ML-DFT (r2SCAN) predicts that cesium terbium vanadium sulfide (CsTbV4S12) (P21/c, no. 14) has an effective hole mass for density of states calculations of 5.0 m_0. ML-r2SCAN+rVV10 gives BaGe2TeSe2 (Cmc21, no. 36) an effective hole mass for density of states calculations of 1.05 m_0. ML-DFT (r2SCAN) gives V3Ca5O12F (P-1, no. 2) an effective hole mass for density of states calculations of 11.0 m_0. ML-r2SCAN+rVV10 predicts that C12H12N2O2S2Mg (Fdd2) has an effective hole mass for density of states calculations of 7.7 m_0.